ML-r2SCAN gives monoclinic Ba<sub>4</sub>Sr<sub>2</sub>Cu<sub>2</sub>SnO<sub>10</sub> in #9 (remark: without LO-TO splitting) a highest phonon wavenumber at q = 0 (without LO–TO splitting) of 614 cm^-1.
ML-r2SCAN predicts that hydrogen in copper at 500 K has a grain boundary segregation free energy of -0.22 eV.